Read every value below as a machine-learned estimate of what the stated method would give, not as a calculation or measurement. Some random noise has been added.

With estimated HSE06, the interstitial trapping energy (energy before capture minus energy after, neutral charge states throughout) for a dopant-vacancy complex of composition Zn3V in Ge (Fd-3m) after capturing the Pt_i defect is about 2.4 eV.
The estimated HSE06 prediction for the defect binding energy (pair and separate parts all uncharged, positive means bound) of the Pd interstitial directly beside the S-on-Si substitution in SiGe (F-43m) is 1.1 eV.
The estimated r2SCAN number for the interfacial segregation energy (energy at the preferred interface site, taking the semiconductor interior as zero) of Ru2Si on Ge(111) with substitutional N on the Ge site at the interface (remark: an idealized interface) is -2.39 eV.
Estimated relaxed work of separation (impurity left on the energetically preferred surface) for the CuAu(101)/lithiophosphate-type Li3PO4(110) stack with O impurities at 1.0e15 cm⁻² between the layers (remark: this method failed a lab check: a work of adhesion's change between two substrates) (estimated r2SCAN+rVV10): 0.7 J/m2.
For the nearest-neighbour pair of one Zr atom in place of a host Si atom and a single Nb interstitial in SiC (P63mc), the pair binding strength (energy by which the neutral pair lies below its separate neutral constituents) at the estimated HSE06 level of theory is 1.1 eV.
Based on estimated HSE06, the neutral-state binding energy for F on a host lattice site in the first coordination shell of Sn occupying one Ge site in germanium is estimated at about 0.7 eV.
